Estimates from a network trained on simulations for real and hypothetical materials (not simulated directly):

Calculations on monoclinic MgAl2SiP4 (space group Cm) with ML-r2SCAN+rVV10 and r2SCAN yield a maximum d_33 over all directions of 1 pC/N.
With ML-r2SCAN and HSE06, we obtain for hexagonal Sc3MnAlSe7 (space group P63) a maximum d_33 over all directions of 11 pC/N.
With ML-r2SCAN+rVV10 and r2SCAN, we obtain for orthorhombic SrCaMgPN (space group Cmc21) a maximum d_33 over all directions of 15 pC/N.
With ML-r2SCAN+U, we obtain for trigonal LuUFeCo2TeO12 (space group P312) a maximum d_33 over all directions of 2 pC/N.
Calculations on monoclinic ordered GeTe0.25S0.75 (space group Pm) with ML-r2SCAN+rVV10 and r2SCAN yield a maximum d_33 over all directions of 32 pC/N.
Calculations on tetragonal LiZnRhF6 (space group P42nm) with ML-r²SCAN yield a maximum d_33 over all directions of 1 pC/N.
With ML-PBEsol+U, we obtain for rhombohedral Ti3VO6 (space group R3) a maximum d_33 over all directions of 4 pC/N.
With ML-r2SCAN+rVV10 and HSE06, we obtain for hexagonal Cs6MnTe4 (space group P63mc) a maximum d_33 over all directions of 29 pC/N.
With ML-r2SCAN+rVV10 and r2SCAN, we obtain for rhombohedral HgBe4Te5 (space group R3m) a maximum d_33 over all directions of 2 pC/N.
Calculations on tetragonal CuInGeTe4 (space group I-4) with ML-r2SCAN+rVV10 and r2SCAN yield a maximum d_33 over all directions of 3 pC/N.
With ML-PBEsol+U, we obtain for cubic ordered Sr1.5Ca1.5O4F2 (space group P213) a maximum d_33 over all directions of 4 pC/N.
Calculations on NiMnSnO4 (space group P4122) with ML-r2SCAN+U and HSE06 yield a maximum d_33 over all directions of 0 pC/N.
Calculations on orthorhombic Sr2OS (space group Pmn21) with ML-r2SCAN+rVV10 and r2SCAN yield a maximum d_33 over all directions of 10 pC/N.
With ML-r²SCAN, we obtain for cubic Cd4In6O12Te (space group I-43m) a maximum d_33 over all directions of 4 pC/N.
Calculations on tetragonal ordered Mg0.5Zn0.5S (space group P-4m2) with ML-r2SCAN+rVV10 and r2SCAN yield a maximum d_33 over all directions of 4 pC/N.
Calculations on orthorhombic WCrO6 (space group Amm2) with ML-r²SCAN yield a maximum d_33 over all directions of 6 pC/N.
With ML-r²SCAN, we obtain for rhombohedral ordered Mg0.75Zn0.25TiO3 (space group R3) a maximum d_33 over all directions of 5 pC/N.
Calculations on tetragonal LiFeSe2 (space group P-42m) with ML-r2SCAN and PBEsol+U yield a maximum d_33 over all directions of 3 pC/N.
With ML-r²SCAN, we obtain for orthorhombic Bi2OSe2 (space group Cmc21) a maximum d_33 over all directions of 35 pC/N.
Calculations on BaCaMgSbP (space group Cmc21) with ML-r2SCAN+rVV10 and r2SCAN yield a maximum d_33 over all directions of 12 pC/N.
With ML-r²SCAN, we obtain for hexagonal BaGaPO (space group P63mc) a maximum d_33 over all directions of 6 pC/N.
Calculations on monoclinic Ga6Sb5Se6 (space group P2) with ML-r2SCAN+rVV10 and r2SCAN yield a maximum d_33 over all directions of 4 pC/N.
With ML-r2SCAN+rVV10 and r2SCAN, we obtain for monoclinic PtSb2S6 (space group C2) a maximum d_33 over all directions of 11 pC/N.
Calculations on Rb2Be2W2O7 (space group R3) with ML-r²SCAN yield a maximum d_33 over all directions of 2 pC/N.
Calculations on tetragonal MgInAlS4 (space group I-4) with ML-r2SCAN+rVV10 and r2SCAN yield a maximum d_33 over all directions of 6 pC/N.
Calculations on trigonal NaNiIO6 (space group P312) with ML-r²SCAN yield a maximum d_33 over all directions of 2 pC/N.
Calculations on trigonal TbSiBO5 (space group P31) with ML-r²SCAN yield a maximum d_33 over all directions of 2 pC/N.
Calculations on FrZnBe3F9 (space group P-6c2) with ML-r²SCAN yield a maximum d_33 over all directions of 1 pC/N.
Calculations on RaGe7P10 (space group P1) with ML-r²SCAN yield a maximum d_33 over all directions of 4 pC/N.
With ML-r2SCAN and HSE06, we obtain for Gd7LaO12 (space group I212121) a maximum d_33 over all directions of 0 pC/N.
Calculations on orthorhombic LiCu2PS4 (space group Pmn21) with ML-r²SCAN yield a maximum d_33 over all directions of 3 pC/N.
Calculations on hexagonal Y4NTe3Cl3 (space group P63mc) with ML-r²SCAN yield a maximum d_33 over all directions of 2 pC/N.